Estimates for ideal, clean interfaces

[surrogate r2SCAN+rVV10] P4/mmm TaRu(101) on Fm-3m Rb2S(110) (remark: this method failed a lab check: work of separation): ideal work of separation = 1.17 J/m2
[surrogate r2SCAN+rVV10] CsPbF3(100) covered by TiSi2(010) (Cmcm) (remark: this method failed a lab check: work of separation): ideal work of separation = 1.46 J/m2
[surrogate r2SCAN+rVV10] TmAu(100) covered by TaSb2(001): ideal work of separation = 2.83 J/m2
[surrogate r2SCAN+rVV10] ZrSe2(0001) covered by SrMg2As2(0001): ideal work of separation = 0.51 J/m2
[surrogate r2SCAN+rVV10] P63/mmc Mo2GaC(10-12) on I41/amd ZrSiO4(110) (remark: this method failed a lab check: work of separation): ideal work of separation = 0.99 J/m2
[surrogate r2SCAN+rVV10] YSe(100) covered by LaNi2(100): ideal work of separation = 1.46 J/m2
[surrogate r2SCAN+rVV10] Nb3S4(11-20) covered by Ni3B(010): ideal work of separation = 2.54 J/m2
[surrogate r2SCAN+rVV10] Pb(001) on KMgF3(110) (cubic perovskite structure) (remark: this method failed a lab check: a work of adhesion's change between two substrates): ideal work of separation = 0.31 J/m2
[surrogate r2SCAN+rVV10] InN(11-20) covered by VFeSb(110): ideal work of separation = 2.27 J/m2
[surrogate r2SCAN+rVV10] Ru2B3(10-11) covered by PdAs2(100): ideal work of separation = 2.52 J/m2
[surrogate r2SCAN+rVV10] Bi2GeO5(110) covered by Bi2SiO5(110): ideal work of separation = 1.77 J/m2
[surrogate r2SCAN+rVV10] Na(110)/valentinite-type Sb2O3(100) (remark: this method failed a lab check: a work of adhesion's change between two substrates): ideal work of separation = 0.42 J/m2
[surrogate r2SCAN+rVV10] NiAl(110)/tugarinovite-type MoO2(−101) (remark: this method has passed no lab check, and failed one on pairs that react): ideal work of separation = 1.79 J/m2
[surrogate r2SCAN+rVV10] Cmcm Fe3Al2Si4(021) on Cmcm YGe3(001): ideal work of separation = 2.28 J/m2
[surrogate r2SCAN+rVV10] Sn(100) covered by PtCoO2(0001): ideal work of separation = 4.18 J/m2
[surrogate r2SCAN+rVV10] AlGaN2(010) [wurtzite (10-10)] covered by Nb2C(201) (remark: this method failed a lab check: work of separation): ideal work of separation = 2.95 J/m2
[surrogate r2SCAN+rVV10] FeNi3(100) covered by Ti3Se4(10-10): ideal work of separation = 2.12 J/m2
[surrogate r2SCAN+rVV10] Ba2PdF6(100) covered by HfRu(100) (remark: this method failed a lab check: work of separation): ideal work of separation = 1.75 J/m2
[surrogate r2SCAN+rVV10] In6S7(100) covered by HfGe2(021) (remark: this method failed a lab check: work of separation): ideal work of separation = 1.42 J/m2
[surrogate r2SCAN+rVV10] PdCoO2(01-15) covered by NiMnSb(111): ideal work of separation = 3.89 J/m2
[surrogate r2SCAN+rVV10] CuGaS2(101) covered by NdScO3(001): ideal work of separation = 1.17 J/m2
[surrogate r2SCAN+rVV10] Mg2NF(101) covered by Nb6C5(110) (remark: this method failed a lab check: work of separation): ideal work of separation = 1.43 J/m2
[surrogate r2SCAN+rVV10] Ca(001)/K2NiF4-type Sr2TiO4(001) (remark: this method failed a lab check: a work of adhesion's change between two substrates): ideal work of separation = 0.76 J/m2
[surrogate r2SCAN+rVV10] TbAs(100) covered by LaSb(100): ideal work of separation = 0.95 J/m2